Surrogate-model predictions for real and hypothetical materials (not simulated directly)

Calculations on a GaP (110) (F-43m)/PrAlO3 (10-14) (R-3c) heterostructure with ML-r²SCAN+rVV10 with HSE06 band edges (remark: 4f levels left out) yield an Ev(GaP) - Ev(PrAlO3) of 3.5 eV.